# Values estimated by a neural network

TmCuB5O10 (space group #72) by ML-r2SCAN and HSE06 → total (electronic + ionic) dielectric constant 7
RaHfF6 (space group R-3) by ML-r2SCAN+U and HSE06 → total (electronic + ionic) dielectric constant 9
WMn2P12 (space group #15) by ML-r2SCAN → total (electronic + ionic) dielectric constant 26
Ra3V2CuSe3F3 (space group #129) by ML-r2SCAN and HSE06 → total (electronic + ionic) dielectric constant 13
Pr3SiN3Se2 (space group #148) by ML-r2SCAN → total (electronic + ionic) dielectric constant 18
LiYS2 (space group #166) by ML-r2SCAN → total (electronic + ionic) dielectric constant 19
Zn2CrTaO6 (space group P21/c) by ML-r2SCAN+U and HSE06 → total (electronic + ionic) dielectric constant 33
CaBiO4 (space group #2) by ML-r2SCAN → total (electronic + ionic) dielectric constant 12
Sb2O(SO4)2 (space group P41212) by ML-r2SCAN → total (electronic + ionic) dielectric constant 19
NbOF3 (space group P-421m) by ML-r2SCAN and r2SCAN+rVV10 → total (electronic + ionic) dielectric constant 14
Ra3Ti3Ge3N4O9 (space group P3) by ML-r2SCAN → total (electronic + ionic) dielectric constant 16
YCoHfN3 (space group Cm) by ML-r2SCAN → total (electronic + ionic) dielectric constant 33
X1-gadolinium oxyorthosilicate by ML-r2SCAN and HSE06 → total (electronic + ionic) dielectric constant 14
YGa3N4 (space group #156) by ML-r2SCAN → total (electronic + ionic) dielectric constant 13
MgZnSiO4 (space group #62) by ML-r2SCAN+U, with HSE06's ε∞ → total (electronic + ionic) dielectric constant 9
CdWF6 (space group #148) by ML-r2SCAN+U and HSE06 → total (electronic + ionic) dielectric constant 5.7
BaPdBSe3 (space group #4) by ML-HSE06 → total (electronic + ionic) dielectric constant 12
LuZr2NbO8 (space group I-42m) by ML-r2SCAN → total (electronic + ionic) dielectric constant 48
ZnCdSe2 (space group Pna21) by ML-HSEsol → total (electronic + ionic) dielectric constant 9
Na4BiPu3S8 (space group #166) by ML-r2SCANh → total (electronic + ionic) dielectric constant 18
NaC3O3N3H3Cl (space group #160) by ML-r2SCAN and r2SCAN+rVV10 → total (electronic + ionic) dielectric constant 4.4
Ti9Al6Ge6Te2Pb2O47 (space group P312) by ML-r2SCAN → total (electronic + ionic) dielectric constant 27
Mg5Sn2H3Br3O9 (space group #14) by ML-r2SCAN+U, with HSE06's ε∞ → total (electronic + ionic) dielectric constant 7
Dy2Ga2Ag2MoO10 (space group P1) by ML-r2SCAN → total (electronic + ionic) dielectric constant 22
ZrW2O8 (space group P-31c) by ML-PBE0 → total (electronic + ionic) dielectric constant 10
Pr2CoHfO6 (space group #14) by ML-r2SCAN+U and HSE06 → total (electronic + ionic) dielectric constant 21
Zn2C2Se6 (space group P21/c) by ML-r2SCAN and r2SCAN+rVV10 → total (electronic + ionic) dielectric constant 8
ScSeS (space group #2) by ML-r2SCAN → total (electronic + ionic) dielectric constant 21
Gd2NiO4 (space group I4/mmm) by ML-PBEsol+U → total (electronic + ionic) dielectric constant 42
SbSiF7 (space group #4) by ML-r2SCAN → total (electronic + ionic) dielectric constant 11
GeSi5As4 (space group C2/m) by ML-r2SCAN → total (electronic + ionic) dielectric constant 10
BaCo(MoO4)2 (space group #148) by ML-r2SCAN+U and HSE06 → total (electronic + ionic) dielectric constant 10